## Mg4Pt2Ag in R-3m
ML-r2SCAN results
density of states at the Fermi level with spin-orbit coupling: 0.335 per eV per atom

## Cu2CdSiSeO3 in Cm
ML-r2SCAN results
hole polaron effective mass: 3.62 mₑ

## Ta2CAs in P6_3/mmc
ML-r2SCAN results
abs. cross section per particle volume (small sphere in water, 700–1350 nm): 5.00 μm²/μm³

## La4SnI5 in C2/m
ML-r2SCAN+rVV10 results
interband contribution to ε2 at 2 eV: 4.82

## MgIrP2 in Pmc2_1
ML-r2SCAN results
minimum principal-axis bare plasma energy ħω_p,min: 1.90 eV

## Zr2CaRuC in P4/mmm
ML-r2SCAN results
cell volume per atom: 19.2 Å³ per atom

## VSbRu2O8 in P2_1/c
ML-r2SCAN+U results
calculated density: 6.55 g/cm3

## Tl3AsSe4 in Pnma
ML-r2SCAN+rVV10 results
energy offset between the first and second valence bands: 0.001 eV

## BaPd2Ag3 in P6/mmm
ML-r2SCAN results
interband contribution to ε2 at 1 eV: 18.5

## Sr4Mg2In2Co4S11 in R3
ML-r2SCAN shifted to the HSE06 gap results
ideal solar cell efficiency for a 0.5 μm thick absorber with direct absorption only: 18.8 %

## Ca4MgCu5 in P4/mmm
ML-r2SCAN results
ρλ: 11.0 ×10⁻¹⁶ Ω m²

## Ca5GeTe2S4 in P-1, at 300 K
ML-r2SCAN results
c-axis lattice thermal conductivity: 1.98 W/mK

## Li3NbTe4 in P-43m, neutral Te vacancy
ML-r2SCAN+rVV10 results
vacancy-induced Δμ_tot: 0.000 Bohr magnetons

## Dy2Be2GeO7 in P-421m
ML-r2SCAN results
intensity of the strongest infrared line: 1381 km/mol

## Ba3SiPd4PbW3O24 in R3m, calculated at 300 K
ML-r2SCAN results
c-axis lattice thermal conductivity: 2.04 W/mK

## La3NiCo3Ge2 in P-62m
ML-r2SCAN results
ρλ: 32.5 ×10⁻¹⁶ Ω m²